Machine-learning estimates for possibly hypothetical materials.

[ML-r2SCAN with HSE06 band edges] Zr₂Ta₂O₉ (space group P2/m), C_O center (remark: further charges may be stable): (0/−) CTL above the VBM = 2.95 eV
[ML-DFT-HSE06] BaGeTeO₆ (space group P312), N_O center (remark: further charges may be stable): (0/−) CTL above the VBM = 3.01 eV
[ML-r2SCAN+rVV10 with HSE06 band edges] SrSb₂F₁₂ (space group P-1), Ge_Sb center (remark: further charges may be stable): (0/−) CTL above the VBM = 3.56 eV
[ML-r2SCAN with HSE06 band edges] Na3Li3Sb2F12 (space group Ia-3d), O on F's site (remark: further charges may be stable): (0/−) CTL above the VBM = 1.78 eV
[ML-DD-RSH-CAM] V₂O₅ (space group Cc), Si_V center (remark: further charges may be stable): (0/−) CTL above the VBM = 1.47 eV
[ML-r2SCAN with HSE06 band edges] Na₂V₄O₁₁ (space group C2/m), Va_Na center (remark: further charges may be stable): (0/−) CTL above the VBM = 0.94 eV
[ML-r2SCAN with HSE06 band edges] CaBi₂O₄ (space group C2/m), C_O center (remark: further charges may be stable): (0/−) CTL above the VBM = 2.25 eV
[ML-r2SCAN with HSE06 band edges] BaPt₂O₅ (space group C2/c), La_Ba center (remark: further charges may be stable): (0/−) CTL above the VBM = 1.91 eV
[ML-r2SCAN with HSE06 band edges] NaIn₄NiBiS₉ (space group Cm), Ni_Na center (remark: further charges may be stable): (0/−) CTL above the VBM = 1.78 eV
[ML-r2SCAN+rVV10 with HSE06 band edges] stannite Ag₂CdSnS₄, P_S center (remark: further charges may be stable): (0/−) CTL above the VBM = 1.00 eV
[ML-r2SCAN with HSE06 band edges] Li₄P₂Se₆ (space group P-3m1), Vac_Li center (remark: further charges may be stable): (0/−) CTL above the VBM = 0.34 eV
[ML-DD-RSH-CAM] AgInTeS (space group Cc), Vac_Ag center (remark: further charges may be stable): (0/−) CTL above the VBM = 0.01 eV
[ML-DFT-HSE06] Bi₂Si₃O₉ (space group P6₃/m), Pb_Bi center (remark: further charges may be stable): (0/−) CTL above the VBM = 1.04 eV
[ML-r2SCAN with HSE06 band edges] Mg₂TiO₄ (space group P4₃22), N_O center (remark: further charges may be stable): (0/−) CTL above the VBM = 2.09 eV
[ML-DFT-HSE06] SiS₂ (space group P2₁/c), Al_Si center (remark: further charges may be stable): (0/−) CTL above the VBM = 0.76 eV
[ML-DFT-HSE06] MoO3 (space group P21/m), Cl on O's site (remark: further charges may be stable): (0/−) CTL above the VBM = 3.11 eV
[ML-DFT-HSE06] chalcopyrite MgGeP₂, Ga_P center (remark: further charges may be stable): (0/−) CTL above the VBM = 1.26 eV
[ML-r2SCAN+rVV10 with HSE06 band edges] C10H14Cu2I2N4Se2 (space group P21/c), I vacancy (remark: further charges may be stable): (0/−) CTL above the VBM = 2.62 eV
[ML-r2SCAN with HSE06 band edges] Cu₂CdSiSe₄ (space group P-42m), Vac_Si center (remark: further charges may be stable): (0/−) CTL above the VBM = 0.67 eV
[ML-r2SCAN+rVV10 with HSE06 band edges] AcCl3 (space group P63/m), Pt on Ac's site (remark: further charges may be stable): (0/−) CTL above the VBM = 2.37 eV
[ML-r2SCAN with HSE06 band edges] CsHoAl₅RuO₁₁ (space group P6₃/mmc), Ho_O center (remark: further charges may be stable; 4f levels left out): (0/−) CTL above the VBM = 2.34 eV
[ML-r2SCAN+rVV10 with HSE06 band edges] In₂Se₃ (space group Cc), Mg_In center (remark: further charges may be stable): (0/−) CTL above the VBM = 0.27 eV
[ML-DD-RSH-CAM] ScSbSe₃ (space group R3m), vanadium-on-Sc substitution (remark: further charges may be stable): (0/−) CTL above the VBM = 0.41 eV
[ML-DFT-HSE06] NbS3 (space group P21/c), As on S's site (remark: further charges may be stable): (0/−) CTL above the VBM = 0.95 eV
[ML-DFT-HSE06] ordered ZnTe₀.₇₅Se₀.₂₅ (space group P-43m), N_Te center (remark: further charges may be stable): (0/−) CTL above the VBM = 0.08 eV
[ML-DFT-HSE06] MgInSiN₃ (space group C222₁), Nᵢ center (remark: further charges may be stable): (0/−) CTL above the VBM = 2.53 eV
[ML-DFT-HSE06] YGaN₂ (space group Pna2₁), N_Ga center (remark: further charges may be stable): (0/−) CTL above the VBM = 2.28 eV
[ML-r2SCAN with HSE06 band edges] DyBi₂O₄Br (space group P2), Mg_Dy center (remark: further charges may be stable; 4f levels left out): (0/−) CTL above the VBM = 0.47 eV
[ML-r2SCAN with HSE06 band edges] RbKZnSn (space group P2₁/m), Dy_K center (remark: further charges may be stable; 4f levels left out): (0/−) CTL above the VBM = 0.93 eV
[ML-r2SCAN+rVV10 with HSE06 band edges] RbMg4Bi2Sb (space group Ccce), S on Bi's site (remark: further charges may be stable): (0/−) CTL above the VBM = 1.30 eV
[ML-r2SCAN+rVV10 with HSE06 band edges] InAl₂As₃ (space group Cc), Mg_In center (remark: further charges may be stable): (0/−) CTL above the VBM = 0.04 eV
[ML-DD-RSH-CAM] SrS₃ (space group Aea2), N_S center (remark: further charges may be stable): (0/−) CTL above the VBM = 1.66 eV